Estimates, from a fitted model

For each compound: ML-estimated unit-cell parameter a [Å]; ML-estimated linear thermal expansion coefficient [10⁻⁶ K⁻¹]; ML-estimated volume per atom V₀ [Å³]; ML-estimated formation enthalpy per atom [eV atom⁻¹]; ML-estimated total thermal conductivity [W m⁻¹ K⁻¹]
Ba2Bi0.03Y0.97NbO6 (space group Fm-3m) | 8.55, 7.4, 15.02, -3.4, 2.96
calcium tungsten molybdenum oxide (CaW0.81Mo0.19O4) (space group I4_1/a) | 5.309, 13.5, 13.05, -2.8, 3.10
cobalt nickel sulfide (Co6.3Ni2.7S8) (space group Fm-3m) | 7.67, 11.6, 14.36, -0.52, 7.9
Er4Fe0.67Ga7.2Cd4.8 (space group Im-3m) | 10.13, 17.0, 19.88, -0.45, 16.4
praseodymium nickel oxide (PrNiO) (space group P-62m) | 5.426, 12.4, 16.15, -1.9, 9.1
AlNi3C (space group Pm-3m) | 3.613, 10.3, 10.48, -0.26, 14.3
Er5Si1.68Sb1.32 (space group P63/mcm) | 8.44, 11.2, 24.6, -0.9, 3.25
intermetallic Lu4MnNi (space group F-43m) | 11.43, 12.8, 22.9, -0.24, 1.28
aluminum cobalt oxide (Al1.91Co0.09O3) (space group R-3c) | 5.248, 6.8, 8.66, -3.4, 16.3
chromium iron oxide (Cr1.12Fe0.88O3) (space group R-3c) | 5.193, 8.5, 9.81, -2.1, 9.9
GdSnAs (space group P63/mmc) | 4.413, 13.7, 24.7, -1.0, 9.6
intermetallic TbBiPd5 (space group R-3) | 4.344, 13.0, 17.52, -0.64, 22.3
ScGa4Fe3O12 (space group R32) | 6.77, 8.8, 10.18, -2.2, 5.0
Ce2Si2Ga9Rh (space group P4/nmm) | 4.641, 14.8, 18.59, -0.53, 15.6
H10InTi6S (space group P4_1) | 6.54, 15.5, 9.60, -0.58, 2.85
Li1.2Ag0.8Te (space group Fm-3m) | 7.01, 23.5, 22.7, -0.74, 0.94